At the ML-r2SCAN and r2SCAN+rVV10 level, K2Cd2BiSbBr12 [P21] shows an optical permittivity ε_opt of 3.91.
According to ML-HSE06 hybrid DFT, NaY2AgS4 [Cmcm] has an optical permittivity ε_opt of 5.41.
At the ML-r2SCAN meta-GGA level, KRb9As2H8 [C2/c] shows a clamped-ion permittivity ε∞ computed with the r2SCAN functional of 3.47.
According to ML-HSE06 hybrid DFT, YAuO3 [P-421m] has an optical permittivity ε_opt of 4.98.
According to ML-r2SCAN and HSE06, EuOCl [P4/nmm] has an optical permittivity ε_opt of 4.04.
According to ML-r2SCAN and r2SCAN+rVV10, Cs2PbThS4 [P2/m] has an optical permittivity ε_opt of 5.34.
At the ML-HSE06, on the structure from r2SCAN+U level, AgCr2F7 [Pnma] shows an optical dielectric constant ε∞ calculated with HSE06 of 2.62.
According to ML-r2SCAN meta-GGA, ZnPb3S4 [Cmmm] has a clamped-ion permittivity ε∞ computed with the r2SCAN functional of 12.4.
At the ML-HSE06 hybrid DFT level, NaBa16Cu15O24 [Cm] shows an optical permittivity ε_opt of 3.72.
According to ML-HSE06 hybrid DFT, La6Ta2Al11InO32 [I41md] has an optical permittivity ε_opt of 3.64.
At the ML-r2SCAN meta-GGA level, MgCdZr2O6 [R3] shows a clamped-ion permittivity ε∞ computed with the r2SCAN functional of 4.22.
At the ML-r2SCAN meta-GGA level, C14H16Cl2N2O6 [P-1] shows a clamped-ion permittivity ε∞ computed with the r2SCAN functional of 2.87.
At the ML-r2SCAN+rVV10 and HSE06 level, K4CuIn5Se10 [I-4] shows an optical permittivity ε_opt of 5.25.
At the ML-r2SCAN meta-GGA level, RbCeTe2 [R-3m] shows a clamped-ion permittivity ε∞ computed with the r2SCAN functional of 5.46.
According to ML-PBEsol+U, WMoO4 [Cmmm] has an optical permittivity ε_opt of 7.81.
At the ML-r2SCAN meta-GGA level, CuGaGeS4 [I-4] shows an optical permittivity ε_opt of 6.74.
According to ML-HSE06 hybrid DFT, Co2Ti2O7 [C2/c] has an optical permittivity ε_opt of 4.82.
At the ML-r2SCAN meta-GGA level, BaNb2O6 [Cm] shows a clamped-ion permittivity ε∞ computed with the r2SCAN functional of 5.04.
At the ML-HSE06 hybrid DFT level, AgTaWSe6 [R3] shows an optical permittivity ε_opt of 11.8.
According to ML-r2SCAN meta-GGA, BaZr(AsO4)2 [C2/m] has an optical permittivity ε_opt of 3.09.
According to ML-HSE06 hybrid DFT, YBiSn2O7 [Imma] has an optical permittivity ε_opt of 4.46.
According to ML-HSE06 hybrid DFT, GaPO4 [I-4] has an optical permittivity ε_opt of 2.29.
At the ML-r2SCAN meta-GGA level, CuGa4AlTe8 [P-42m] shows a clamped-ion permittivity ε∞ computed with the r2SCAN functional of 10.0.
At the ML-r2SCAN meta-GGA level, PtAu2MoO6 [Pbcm] shows an optical permittivity ε_opt of 8.2.